Surrogate-model predictions for known or invented materials.

crystal; symmetry; case; method; remark; result
tin vanadium oxide (SnV₂O₆); C2/c; -; ML-r2SCAN; -; ΔEf -2.29 eV per atom
amorphous Hf38Al32Sb30 oxide; -; -; ML-r2SCAN with HSE06's shift; "a learned potential made the glass; this method failed a lab check"; estimated optical band gap (Tauc) 4.31 eV
Ba₂Cu₃Pb₄I₃O₆; P2₁/m; -; ML-r2SCAN; -; electron band mass 0.54 m_0
TaRh4Pd3; I4/mmm; -; ML-r2SCAN; -; estimated bandgap 0.00 eV
potassium molybdenum oxide (KMo₅O₁₃); P2₁; -; ML-r2SCAN+U; -; ΔEf -2.02 eV per atom
Th2GeSi; Pmc21; -; ML-r2SCAN; -; estimated bandgap 0.00 eV
RhSi/Ge (100); -; -; ML-r2SCAN with HSE06 band edges; this method failed a lab check; Schottky barrier Φn 0.64 eV
Y3SbO7; P-1; -; ML-HSE06; -; estimated bandgap 4.89 eV
CdInSbSe; C2/m; -; an ML model of an optimally tuned hybrid with spin-orbit coupling; -; estimated bandgap 0.62 eV
monolayer PtSe2 on Y(0001); -; -; ML-r2SCAN+rVV10 with HSE06 band edges; this method failed a lab check; Schottky barrier Φn 1.22 eV
Fe2ScGeO6; P1; at 300 K; ML-r2SCAN+U; -; lattice thermal conductivity without isotope scattering 8.5 W m⁻¹ K⁻¹
amorphous As₅₇S₃₆Ga₇; -; -; ML-r2SCAN+D3; a learned potential made the glass; ΔE_form -0.08 eV per atom
BaSnAsP; Cc; (010) slab; ML-r2SCAN+rVV10; -; ionization energy 4.12 eV
La(SeO₃)F; P2₁/m; -; ML-r2SCAN; -; electron band mass 2.32 m_0
Na3Sn2GeAs3; P31m; -; ML-r2SCAN+rVV10; -; bulk modulus B0 34.8 GPa
Li8Zn2Co3Pd6Rh; Pm; -; ML-r2SCAN; -; elastic shear modulus 35.4 GPa
bismuth gallium oxide (Bi₃Ga₅O₁₂); Ia3̄d; -; ML-r2SCAN; -; electronic part of the relative permittivity (εel) 5.11
CsY(SO4)2; C2/m; (001) surface, from the bulk band edges; ML-HSE06; -; ionization energy 6.55 eV
amorphous SrO-HfO₂ (molar ratio 52:48); -; -; ML-r2SCAN; a learned potential made the glass; total dielectric constant (electronic + ionic) 14.8
Ra3Sc2WO9; Fdd2; neutral O vacancy, O-rich; ML-r2SCAN; -; defect formation energy 5.93 eV
Sr₃Ga₄Al₇ intermetallic; C2/m; -; ML-PBEsol; -; elastic shear modulus 39.5 GPa
LaPtGa₃ intermetallic; P6₃mc; -; ML-r2SCAN; -; elastic shear modulus 45.3 GPa
Mg12Rh6Sn; Im-3; -; ML-r2SCAN; -; estimated bandgap 0.00 eV
strontium niobium arsenide (Sr₃Nb₂As₄); P6₃mc; -; ML-r2SCAN; -; ħω_p 1.28 eV
CsLi₂BTe₃; I222; -; ML-HSE06+D3; -; ΔEf -0.73 eV per atom
La₂CuGa₃ intermetallic; Pmm2; -; ML-r2SCAN; -; estimated bandgap 0.00 eV
NiW2O7; P2/c; -; ML-r2SCAN; -; estimated bandgap 2.22 eV
magnesium iron niobium oxide (MgFe₃Nb₈O₂₄); P1; -; ML-r2SCAN+U; -; mh* 38 m_0
ZnInGa₄As₅Se; Pmc2₁; -; ML-r2SCAN; -; r2SCAN electronic dielectric constant 10.7
CdSb2F12; P-1; (010) surface; ML-r2SCAN+rVV10; -; surface energy 0.20 J m⁻²
HfMo₂/O-terminated diamond (100); -; -; ML-r2SCAN with HSE06 band edges; this method failed a lab check; Schottky barrier Φn 3.26 eV
Si₆Ge₂Rh₁₅Pb; P321; -; ML-r2SCAN; -; ħω_p 2.34 eV